A fitted model's guesses (not first-principles results)

GaMgMn (Imma); ML-r2SCAN meta-GGA; resistivity times mean free path along best axis: 15.9 ×10⁻¹⁶ Ω m²